Output of a DFT surrogate for materials that may not exist.

Calculations on the (01-12) surface of Zn2NH [R-3m, No. 166] with ML-r2SCAN yield a valence band maximum below the vacuum level of 4.5 eV.
With ML-r²SCAN+rVV10, we obtain for Sr2Ca2SbNO [P21] an effective mass of holes of 0.4 m_e.
With ML-r2SCAN, we obtain for the (001) surface of RbBa2Y2ReO9 [Pmma] a valence band maximum below the vacuum level of 3.8 eV.
With ML-RPBE, we obtain for the (11-1) surface of Pd16Sc3 [C2/c, No. 15] a surface energy of 1.3 J/m2.